Properties predicted by machine learning for real and hypothetical materials

ScMg2Co (space group No. 99)
functional: ML-DFT (r2SCAN)
colour parameter L*: 78.2

NbBeCo (space group Imma)
functional: ML-DFT (r2SCAN)
colour parameter L*: 80.9

Ni3RuSn6 (space group No. 143)
functional: ML-DFT (r2SCAN)
colour parameter L*: 79.5

Lu8Ge3Te4Se (space group R-3m)
functional: ML-r2SCAN+rVV10
colour parameter L*: 66.8

ZrGeAs (space group P4/nmm)
functional: ML-DFT (r2SCAN)
colour parameter L*: 73.2

Sc4PdSe3 (space group Pmmm)
functional: ML-DFT (r2SCAN)
colour parameter L*: 62.1

PrAsO (space group No. 129)
functional: ML-DFT (r2SCAN)
colour parameter L*: 71.1

In2Cu3PdSb4 (space group No. 115)
functional: ML-DFT (r2SCAN)
colour parameter L*: 85.4

Zr10HfV5 (space group No. 97)
functional: ML-DFT (r2SCAN)
colour parameter L*: 80.2

Al4CuFe (space group No. 123)
functional: ML-DFT (r2SCAN)
colour parameter L*: 78.3

Ag2AuZn6 (space group No. 15)
functional: ML-DFT (r2SCAN)
colour parameter L*: 88.3

BaPd4Ge2 (space group Fm-3m)
functional: ML-DFT (r2SCAN)
colour parameter L*: 75.9

Ca3Co10Si2Ge6 (space group No. 194)
functional: ML-DFT (r2SCAN)
colour parameter L*: 75.1

Ba2Y3 (space group No. 64)
functional: ML-DFT (r2SCAN)
colour parameter L*: 79.1

Sc3Ru3CuSn2 (space group No. 189)
functional: ML-DFT (r2SCAN)
colour parameter L*: 75.6

Ni6CuAl (space group No. 166)
functional: ML-DFT (r2SCAN)
colour parameter L*: 83.7

Mg3Ti13 (space group Amm2)
functional: ML-DFT (r2SCAN)
colour parameter L*: 79.9

Ti8Cu3Ag (space group No. 123)
functional: ML-DFT (r2SCAN)
colour parameter L*: 82.3

Cu2Ag3Tl4 (space group No. 12)
functional: ML-DFT (r2SCAN)
colour parameter L*: 87.6

Sc2RuMnC (space group P4/mmm)
functional: ML-DFT (r2SCAN)
colour parameter L*: 74.8

V4AuSn2S (space group No. 187)
functional: ML-DFT (r2SCAN)
colour parameter L*: 76.6

Mg2CuN (space group No. 63)
functional: ML-DFT (r2SCAN)
colour parameter L*: 78.1

CaOs4Ga6 (space group No. 121)
functional: ML-DFT (r2SCAN)
colour parameter L*: 70.7

Eu2SnMo2Pb3O16 (space group No. 44)
functional: ML-DFT (r2SCAN)
colour parameter L*: 48.5

Ca2Ir3In5 (space group No. 72)
functional: ML-DFT (r2SCAN)
colour parameter L*: 75.2

OCr4Al (space group No. 216)
functional: ML-DFT (r2SCAN)
colour parameter L*: 78.6

U2Nb3Ge4 (space group Pnma)
functional: ML-DFT (r2SCAN)
colour parameter L*: 75.6

BaZrGa7Co2Rh (space group P-6)
functional: ML-DFT (r2SCAN)
colour parameter L*: 76.8

Mg14Sc3Mn7Zn8Au7 (space group No. 55)
functional: ML-DFT (r2SCAN)
colour parameter L*: 83.1

Y6Ge3TeSe2 (space group C2/m)
functional: ML-r2SCAN+rVV10
colour parameter L*: 65.8

Ti2SnGe8Ru12Au (space group No. 187)
functional: ML-DFT (r2SCAN)
colour parameter L*: 77.3

Ba2Sc2Sn2O (space group I4/mmm)
functional: ML-DFT (r2SCAN)
colour parameter L*: 68.7